Predictions of a model fitted to DFT (not first-principles results)

Si2ON2 (Cmc21), Cu on N's site, in the growth that favours it most
functional: ML-r²SCAN with HSE06 band edges
remark: further charges may be stable
energy of formation for net charge 0 with the electron chemical potential at the VBM: 3.52 eV

Cd<sub>2</sub>MgTe<sub>3</sub> (I-4m2), Mg on the Cd site, at the allowed chemical potentials that minimize its formation energy
functional: ML-r²SCAN with HSE06 band edges
remark: further charges may be stable
energy of formation for net charge 0 with the electron chemical potential at the VBM: 0.03 eV

CdNa<sub>2</sub>GeTe<sub>3</sub>S (Cm), substitutional B on the S site, at the allowed chemical potentials that minimize its formation energy
functional: ML-r²SCAN+rVV10 with HSE06 band edges
remark: further charges may be stable
energy of formation for net charge 0 with the electron chemical potential at the VBM: 3.11 eV

Sn<sub>2</sub>CuGa<sub>2</sub>NaSe<sub>8</sub> (P-1), Ga on the Sn site, at the allowed chemical potentials that minimize its formation energy
functional: ML-r²SCAN+rVV10 with HSE06 band edges
remark: further charges may be stable
energy of formation for net charge 0 with the electron chemical potential at the VBM: 0.82 eV

GaZn<sub>2</sub>O<sub>2</sub>N (Cmc2<sub>1</sub>), H in an interstitial position, at the allowed chemical potentials that minimize its formation energy
functional: ML-r²SCAN with HSE06 band edges
remark: further charges may be stable
energy of formation for net charge 0 with the electron chemical potential at the VBM: 1.80 eV

InCd<sub>2</sub>CuS<sub>4</sub> (I-4), missing Cd atom, at the allowed chemical potentials that minimize its formation energy
functional: ML-r²SCAN+rVV10 with HSE06 band edges
remark: further charges may be stable
energy of formation for net charge 0 with the electron chemical potential at the VBM: 2.18 eV

ZrK<sub>2</sub>Rb<sub>2</sub>Po<sub>4</sub> (P-42c), substitutional Nb on the Zr site, at the allowed chemical potentials that minimize its formation energy
functional: ML-r²SCAN with HSE06 band edges
remark: further charges may be stable
energy of formation for net charge 0 with the electron chemical potential at the VBM: 0.79 eV

Zn2TeSe (I-42d), Br on Se's site, in the growth that favours it most
functional: ML-r²SCAN+rVV10 with HSE06 band edges
remark: further charges may be stable
energy of formation for net charge 0 with the electron chemical potential at the VBM: 1.61 eV